Estimates, from a fitted model

Columns: ML-estimated average atomic volume [Å³]; ML-estimated Debye temperature [K]; ML-estimated linear thermal expansion coefficient [ppm/°C]; ML-estimated incompressibility [GPa]
Ru3Rh: 13.55 515 7.0 299
GeLa5H11C3: 13.19 351 14.0 60
TmIn6: 24.8 168 21.2 53
SmPbPd [Pnma]: 23.3 196 15.1 84
SrSm2Sn3O10: 13.19 488 8.4 177
Ba3Ge2Bi6O16: 16.57 261 11.3 60
AlIN2O2 [Pnma]: 21.2 218 20.3 18.0
NaH2SeF5: 12.58 258 33.5 19.6
BaCs2H2C4S4O: 22.0 164 25.1 15.3
RbC3O3P9H4: 17.22 251 25.6 12.7
CoH5C2ClO4: 10.51 349 22.0 24.1
ScH6Fe2BrO9: 10.26 410 14.8 66
CsSmGeS4: 27.8 197 17.7 24.4
AgC6FeK2N6: 17.03 277 17.0 34.0
BaSbO3F: 15.68 319 12.4 71
SrRe2H2O9: 13.79 254 20.3 32.0